amorphous Al28Hf26Ba24La22 oxide by ML-r2SCAN (remark: a learned potential made the glass) => static dielectric constant 15.7
a-Al0.88B0.12O1.02N0.32 by ML-r2SCAN (remark: a learned potential made the glass) => static dielectric constant 8.4
a-ZnO-GeO2-WO3 (molar ratio 78:16:6) by ML-r2SCAN (remark: a learned potential made the glass) => static dielectric constant 12.5
a-ZrO2–SiO2–B2O3 (48.9 mol% ZrO2, 37.5 mol% SiO2, 13.6 mol% B2O3) by ML-r2SCAN (remark: a learned potential made the glass) => static dielectric constant 9.9
a-HfO2–La2O3–ZrO2–SiO2 (63.7 mol% HfO2, 11.7 mol% La2O3, 15.6 mol% ZrO2, 8.9 mol% SiO2) by ML-r2SCAN (remark: a learned potential made the glass) => static dielectric constant 19.7
amorphous Zr84Si9Y7 oxide by ML-r2SCAN (remark: a learned potential made the glass) => static dielectric constant 21.5
a-CaO–SiO2 (56 mol% CaO, 44 mol% SiO2) by ML-r2SCAN (remark: a learned potential made the glass) => static dielectric constant 9.4
amorphous As45Si13Se42 by ML-r2SCAN (remark: a learned potential made the glass) => static dielectric constant 9.4
a-La2O3–TiO2–HfO2–Ta2O5 (48.1 mol% La2O3, 31.6 mol% TiO2, 18 mol% HfO2, 2.3 mol% Ta2O5) by ML-r2SCAN (remark: a learned potential made the glass) => static dielectric constant 24.3
amorphous Ta83W17 oxide by ML-r2SCAN (remark: a learned potential made the glass) => static dielectric constant 18.1
a-ZrO2–TiO2–HfO2–Nb2O5 (70.8 mol% ZrO2, 16.4 mol% TiO2, 10.3 mol% HfO2, 2.6 mol% Nb2O5) by ML-r2SCAN (remark: a learned potential made the glass) => static dielectric constant 24.1
amorphous Nb68B28P4 oxide by ML-r2SCAN (remark: a learned potential made the glass) => static dielectric constant 16.0
a-Ge32Si24As23Te21 by ML-r2SCAN (remark: a learned potential made the glass) => static dielectric constant 19.2
amorphous Zn54Ga40Na6 oxide by ML-r2SCAN (remark: a learned potential made the glass) => static dielectric constant 11.7
a-Hf0.47Zr0.32Al0.21O1.73N0.11 by ML-r2SCAN (remark: a learned potential made the glass) => static dielectric constant 19.3
amorphous Ge28S17In28Se27 by ML-r2SCAN (remark: a learned potential made the glass) => static dielectric constant 25.1